# Values estimated by a neural network for real and hypothetical materials (not simulated directly)

ML-r²SCAN run on Pb4MgSeO4 (space group I4/m, #87) finished: high-frequency dielectric constant ε∞ = 6.9
ML-r²SCAN+rVV10 run on rhombohedral RbDyO2(0001) covered by cubic ScRh3(100), lattice match 2 (remark: this method failed a lab check) finished: work of separation W_sep = 0.5 J m-2
ML-r²SCAN with hybrid band edges run on a-Hf0.6As0.4O2.2/GaN interface (remark: a learned potential made the glass; this method failed a lab check) finished: conduction band offset (insulator minus the semiconductor) = 1.9 eV
an ML model of a dielectric-dependent hybrid with spin–orbit coupling run on interface of Bi0.5Y0.5InO3 with KNbO3, (001) orientation, at the in-plane lattice constant of KTa0.75Sb0.25O3 (remark: this method failed a lab check) finished: conduction band discontinuity ΔEc (positive if higher in the second layer) = -2.0 eV
an ML model of the study of adsorption in HSE06 (starting from r²SCAN's structures) run on Cu6Ag2S (space group Fm-3m), (111) surface finished: energy of hydrogen adsorption with the Heyd–Scuseria–Ernzerhof (HSE06) functional = -0.3 eV
ML-r²SCAN run on La4ScIn5 (space group P4/mmm, #123) finished: plasma frequency ωp = 3.0 eV
ML-r²SCAN+rVV10 run on monoclinic As2Te3(001) covered by cubic LuPd(100) (remark: this method failed a lab check) finished: work of separation W_sep = 2.9 J m-2
ML-r²SCAN run on a-Ge0.56Al0.44Ox (remark: a learned potential made the glass) finished: total dielectric constant (electronic + ionic) = 8
an ML model of the study of adsorption in HSE06 (starting from r²SCAN's structures) run on LiTc3S4(01-1) (space group P-1, #2) finished: energy of hydrogen adsorption with the Heyd–Scuseria–Ernzerhof (HSE06) functional = 0.1 eV
ML-r²SCAN run on Ti32AlGa3Ir8 (space group P-3m1), (10-13) surface finished: work function Φ = 3.7 eV
ML-r²SCAN+rVV10 run on a-Si0.48La0.27Ta0.25Ox (remark: a learned potential made the glass) finished: energy of formation = -3.2 eV/atom
ML-r²SCAN run on LaC2 on top of InAs(110) finished: interfacial energy per unit area (γ_int) = -0.5 J m-2
ML-r²SCAN run on NiZn(110) (space group Pm-3m, #221) finished: hydrogen adsorption energy calculated with the r²SCAN functional = -0.6 eV
ML-r²SCAN+U run on Gd5Mn2O12 (space group P1, #1) finished: mh* = 7 m_e
ML-B3LYP run on Zr2SiO6 (space group I41/a, #88) finished: static εr = 17
an ML model of a dielectric-dependent hybrid with spin–orbit coupling run on interface of Ba0.5Pb0.5Ti0.5Ge0.5O3 with Y0.5La0.5GaO3, (001) orientation, at the in-plane lattice constant of SmScO3 (remark: this method failed a lab check) finished: conduction band discontinuity ΔEc (positive if higher in the second layer) = 1.4 eV